ML estimates for real and hypothetical materials.

Crystal, Theory, Result
"gallium nitride–In₀.₁₂₅Al₀.₆₂₅Ga₀.₂₅N heterointerface, coherently strained to (10−10)-oriented ZnO", ML-HSE06 + SOC, predicted band gap E_g of GaN 3.02 eV
"In₀.₂₅Ga₀.₇₅As₀.₈₁₂₅P₀.₁₈₇₅–AlAs₁₋ₓPₓ (x = 0.3125) heterointerface, coherently strained to (001)-oriented GaAs", ML-HSE06 + SOC, predicted band gap E_g of In₀.₂₅Ga₀.₇₅As₀.₈₁₂₅P₀.₁₈₇₅ 1.17 eV